Estimated by a model fitted to DFT

C-type Sc2O3, F-Cd pair (F_i–Cd_Sc) | estimated hybrid DFT (HSE06) | binding energy (positive if they attract) (Cd_Sc(0) + F_i(0) → Cd_Sc–F_i(0)): 0.88 eV
hafnium oxide HfO2 [Pca21], W-Sr pair (W_Hf–Sr_Hf) | ML-predicted hybrid DFT (HSE06) | binding energy (positive if they attract) (Sr_Hf(-2) + W_Hf(-6) → Sr_Hf–W_Hf(-8)): -1.16 eV
4H-SiC [P63mc], P on Si's site next to a vacancy of Si | surrogate hybrid DFT (HSE06) (remark: shallow levels aren't counted) | transition level above valence band (-2/-3): 2.79 eV
aluminum nitride AlN, W-K pair (W_Al–K_Al) | ML-predicted hybrid DFT (HSE06) | binding energy (positive if they attract) (K_Al(-1) + W_Al(+2) → K_Al–W_Al(+1)): 2.7 eV
Ge, Li interstitial neighboring vanadium on a lattice site | estimated hybrid DFT (HSE06) | binding energy (positive if they attract) (vanadium_Ge(+1) + Li_i(+1) → vanadium_Ge–Li_i(+2)): -0.08 eV
GaP [F-43m], Br migration by the vacancy mechanism, zinc-blende, on P's site, paired with a vacancy of P, charge +1 | surrogate hybrid DFT (HSE06) | migration barrier: 2.87 eV
HfSiO4 [I41/amd], As interstitial migration, zircon-type, 1+ charge state | ML-estimated DFT (r2SCAN) | migration barrier: 0.73 eV
gallium nitride GaN, W-Hf pair (W_Ga–Hf_Ga) | ML-estimated hybrid DFT (HSE06) | binding energy (positive if they attract) (Hf_Ga(+1) + W_Ga(+2) → Hf_Ga–W_Ga(+3)): -0.77 eV
zinc selenide ZnSe, diffusion of Zn-site Zr via Zn vacancies, neutral charge state | surrogate hybrid DFT (HSE06) | migration barrier: 1.63 eV
zinc-blende BN, Ti-Si pair (Ti_B–Si_B) | ML-predicted hybrid DFT (HSE06) (remark: shallow levels aren't counted) | transition level above valence band (+1/0): 4.22 eV
zinc oxide ZnO, F-N pair (F_i–N_O) | ML-predicted hybrid DFT (HSE06) | binding energy (positive if they attract) (N_O(+3) + F_i(+1) → N_O–F_i(+4)): 2.21 eV
alpha-quartz SiO2 [P3221], C on O's site next to P on O's site | ML-predicted hybrid DFT (HSE06) (remark: shallow levels aren't counted) | transition level above valence band (0/-1): 5 eV